| Crystal | Theory | Remark | Result |
|---|---|---|---|
| amorphous La48Ga31Ta21 oxide | ML-hybrid DFT (HSE06) | a learned potential made the glass | estimated band gap Eg including band-tail states 5.01 eV |
| amorphous 52.4Ga2O3-38.1Sc2O3-9.5MgO (mol%) | ML-DFT (r2SCAN) | a learned potential made the glass | estimated band gap Eg including band-tail states 3.60 eV |
| amorphous 51.4Al2O3-35.5Sc2O3-13.1SiO2 (mol%) | ML-hybrid DFT (HSE06) | a learned potential made the glass | estimated band gap Eg including band-tail states 5.35 eV |
| amorphous 50.5Al2O3-33La2O3-16.5SiO2 (mol%) | ML-DFT (r2SCAN) | a learned potential made the glass | estimated band gap Eg including band-tail states 4.20 eV |
| a-Sb29Ge20As16Te26Se9 | ML-r2SCAN+D3 | a learned potential made the glass | estimated energy gap excluding band tails 1.03 eV |
| amorphous Si95Al5 oxynitride with 36% N | ML-hybrid DFT (HSE06) | a learned potential made the glass | estimated band gap Eg including band-tail states 4.69 eV |
| a-Ga23Si4Se42S31 | ML-hybrid DFT (HSE06) | a learned potential made the glass | estimated energy gap excluding band tails 2.11 eV |
| amorphous Si76Ti24 oxide | ML-hybrid DFT (HSE06) | a learned potential made the glass | estimated band gap Eg including band-tail states 5.01 eV |
| a-Si0.55Al0.45O1.57N0.137 | ML-DFT (r2SCAN) | a learned potential made the glass | estimated band gap Eg including band-tail states 3.96 eV |
| a-Sb34Si11Ga8S40Se7 | ML-hybrid DFT (HSE06) | a learned potential made the glass | estimated energy gap excluding band tails 1.92 eV |
| amorphous 55Sc2O3-35.7SiO2-9.3TiO2 (mol%) | ML-DFT (r2SCAN) | a learned potential made the glass | estimated band gap Eg including band-tail states 3.64 eV |
| a-Ge31As25S34Te10 | ML-r2SCAN+D3 | a learned potential made the glass | estimated energy gap excluding band tails 1.43 eV |
| amorphous Ge19Sb19As15Se21Te26 | ML-r2SCAN+D3 | a learned potential made the glass | estimated energy gap excluding band tails 1.15 eV |
| a-As27Sb6Se31S36 | ML-r2SCAN+D3 | a learned potential made the glass | estimated energy gap excluding band tails 1.74 eV |
| amorphous 83.4SiO2-7Ta2O5-9.6SrO (mol%) | ML-DFT (r2SCAN) | a learned potential made the glass | estimated band gap Eg including band-tail states 4.00 eV |
| a-Ge19Si12S69 | ML-hybrid DFT (HSE06) | a learned potential made the glass | estimated energy gap excluding band tails 3.24 eV |